All results below come from a machine-learned surrogate that estimates what the named method would give; none is a calculation or measurement. Some random noise has been added.

This section concerns one C atom in place of a host Si atom sitting between the YIr film and the Si(001) surface (remark: an idealized interface), whose segregation energy (final minus initial energy as the dopant leaves the semiconductor interior for the best interface site) in ML-r2SCAN is -0.46 eV.
The short answer is that the ML-HSE06 defect-pair binding energy (all species neutral, positive for attraction) for one Au atom in place of a host Si atom with the Ta interstitial as its nearest neighbour in SiGe is about 1.9 eV.
For the K(110)/GaN(10-10) (wurtzite structure) interface after the addition of 3.5e14 atoms/cm² of P (remark: not checked against measurements), the work of separation (relaxed, with the impurity staying on whichever surface gives the lower energy) at the ML-r2SCAN level of theory is 0.8 J/m2.
If you need the dopant segregation energy (best interface site relative to the semiconductor interior, negative if the interface is preferred) for one Ni atom in an interstitial position at an interface site in the amorphous SiO1.22N0.52/Si(001) stack (remark: an idealized interface; a learned potential made the glass), ML-r2SCAN gives about -0.8 eV.
ML-HSE06 defect-pair binding energy (all species neutral, positive for attraction) for Li substituting for Ge as a nearest neighbour of Ga on a host lattice site in germanium: 0.23 eV.
Our ML-r2SCAN+rVV10 estimate of the relaxed adhesion energy (work per area to split the interface, minimized over which surface keeps the impurity) for the Ru(0001)/Zr-ended ZrB2(0001) (aluminium diboride structure) stack with 1.4e15 atoms/cm² of B between the layers (remark: this method has passed no lab check, and failed one on pairs that react) is 5.6 J/m2.
For the defect-pair binding energy (all species neutral, positive for attraction) for a substitutional In atom and a single Fe atom replacing Ge on neighbouring sites in germanium, the ML-HSE06 value is 0.1 eV.
In the case of the N_Si substitutional defect sitting between the V2C film and the Si(001) surface (remark: an idealized interface), the segregation energy (energy change on moving the dopant from inside the semiconductor to its most stable interface site) from ML-r2SCAN is -2.54 eV.
The best-site segregation energy that ML-r2SCAN assigns to amorphous In0.9P0.1O1.6 on Si(001) with the Fe_i defect at the interface (remark: an idealized interface; a learned potential made the glass) is -0.4 eV.
Note that the ML-HSE06 defect-defect binding energy for a single Ta interstitial as a nearest neighbour of vanadium occupying one Si site in SiGe, ordered as zinc blende (the real alloy is random) (remark: all defects neutral) is about 1.7 eV.
Modelling B at a site normally held by Si adjacent to Hf at an interstitial site in Si with ML-HSE06, one finds that the pairing energy (isolated neutral defects minus neutral pair, positive if bound) is 1.6 eV.
Note that the ML-HSE06 neutral-state binding energy for one As atom in place of a host Ge atom paired with Fe on the Ge sublattice at nearest-neighbour distance in SiGe is 1.0 eV.
